Rough figures, taken from calculations and perturbed at random

## β-Si3N4, C occupying one Si site with one Mg atom in place of a host Si atom as its nearest neighbour
approximate HSE06 results
E(-1/-2) − E_VBM: 2.33 eV

## baddeleyite-type HfO2, O monovacancy as a nearest neighbour of a single Ba atom replacing Hf
approximate HSE06 results
remark: at or just beyond a band edge in HSE06
-3/-4 thermodynamic level (from VBM): 5.67 eV

## Si-I, Au replacing a Si atom next to Bi at a Si site
approximate HSE06 results
remark: at or just beyond a band edge in HSE06
thermodynamic -1/-2 level above the valence band: 0.91 eV

## α-quartz SiO2, substitutional C on the O sublattice
approximate HSE06 results
0/-1 level, VBM-referenced: 5.62 eV

## rhombohedral LaAlO3 (R-3c), V_La-V_O complex
approximate HSE06 results
-2/-3 thermodynamic level (from VBM): 4.61 eV

## θ-Al2O3 (C2/m), extra H atom between lattice sites as a nearest neighbour of the F-on-O substitution
approximate HSE06 results
thermodynamic charge transition level (+2/0) from the valence band: 3.63 eV

## orthorhombic Si2N2O, single N atom replacing O directly beside C on the N sublattice
approximate HSE06 results
-1/-2 ionization level above the VBM: 3.28 eV